# ML estimates for known or invented materials (not calculations)

According to ML-r2SCAN meta-GGA, Ba4SnO6 (R-3c) has a G-modulus of 38.9 GPa.
According to ML-r2SCAN meta-GGA, trigonal ScYSeO6 (P-31c, no. 163) has a G-modulus of 79 GPa.
At the ML-r2SCAN meta-GGA level, tetragonal BaNiRuP2 (I-4m2, no. 119) shows a G-modulus of 44.8 GPa.
At the ML-r2SCAN meta-GGA level, Hf16Zr15 (R-3m) shows a G-modulus of 49.0 GPa.
At the ML-r²SCAN+rVV10 level, orthorhombic CuTiTeO5 (Pmma, no. 51) shows a G-modulus of 45.5 GPa.
At the ML-r²SCAN+rVV10 level, tetragonal TaNi2Rh (I4/mmm, no. 139) shows a G-modulus of 107 GPa.
At the ML-r2SCAN meta-GGA level, tetragonal Ta5Mn4Ru (P4/mmm, no. 123) shows a G-modulus of 125 GPa.
At the ML-r²SCAN+rVV10 level, monoclinic CuAgHgOF6 (C2/m, no. 12) shows a G-modulus of 15.5 GPa.
According to ML-r2SCAN meta-GGA, ZrRe3Br6 (P63/mcm) has a G-modulus of 8.7 GPa.
According to ML-r2SCAN meta-GGA, hexagonal LaYSc3In3 (P63/mmc, no. 194) has a G-modulus of 35.4 GPa.
At the ML-r²SCAN+rVV10 level, orthorhombic InYSe3 (Cmc21, no. 36) shows a G-modulus of 15.2 GPa.
According to ML-r2SCAN meta-GGA, orthorhombic Hf3TiIn (Cmcm, no. 63) has a G-modulus of 51 GPa.
According to ML-r2SCAN meta-GGA, tetragonal Ag5(PO4)S (P4/nmm, no. 129) has a G-modulus of 22.1 GPa.
According to ML-r2SCAN meta-GGA, tetragonal Ti2CoAg (P4/mmm, no. 123) has a G-modulus of 52 GPa.
According to ML-r2SCAN meta-GGA, CaVOSe2 (C2/m) has a G-modulus of 39.6 GPa.
At the ML-r2SCAN meta-GGA level, tetragonal NaTi8TaC8Sb2 (P4mm, no. 99) shows a G-modulus of 69 GPa.